Surrogate-model predictions

monoclinic HfS₃ (001) with a tetragonal Pd₄Se (001) overlayer; estimated r²SCAN+rVV10 (remark: this method failed a lab check: work of separation); work of interfacial separation: 1.2 J/m^2
Ni (111) in contact with NaTaO₃ (120) (orthorhombic perovskite structure); estimated r²SCAN+rVV10 (remark: this method failed a lab check: a work of adhesion's change between two substrates); work of separation (WoS): 1.1 J/m^2
trigonal BaMg₂Sb₂ (0001) with an orthorhombic YGe (010) overlayer; estimated r²SCAN+rVV10 (remark: this method failed a lab check: work of separation); work of interfacial separation: 1.3 J/m^2
zinc-blende ZnTe (100) with an orthorhombic CaAg (001) overlayer; estimated r²SCAN+rVV10 (remark: this method failed a lab check: work of separation); work of interfacial separation: 1.3 J/m^2
orthorhombic SrBi₂Ta₂O₉ (100) with an orthorhombic SrHfO₃ (010) overlayer; estimated r²SCAN+rVV10; work of interfacial separation: 2 J/m^2
rhombohedral RbLaSe₂ (10-14) with an orthorhombic CaBr₂ (010) overlayer; estimated r²SCAN+rVV10; work of interfacial separation: 0.4 J/m^2
hexagonal AuSn (10-11) with a fcc Cu (111) overlayer; estimated r²SCAN+rVV10; work of interfacial separation: 2.3 J/m^2
hexagonal InGaO₃ (10-12) with a cubic BP (110) overlayer; estimated r²SCAN+rVV10; work of interfacial separation: 2.5 J/m^2
orthorhombic Cu₃Ge (001) with a tetragonal ZrS (001) overlayer; estimated r²SCAN+rVV10; work of interfacial separation: 1.2 J/m^2
hexagonal VB₂ (10-12) with a tetragonal CrO₂ (110) overlayer; estimated r²SCAN+rVV10; work of interfacial separation: 3.9 J/m^2
cubic Li₂S (110) with a perovskite CaSnO₃ (001) overlayer; estimated r²SCAN+rVV10; work of interfacial separation: 1.4 J/m^2
α-Cr₂O₃ (0001) with a bcc W (111) overlayer; estimated r²SCAN+rVV10 (remark: this method failed a lab check: work of separation); work of interfacial separation: 3.3 J/m^2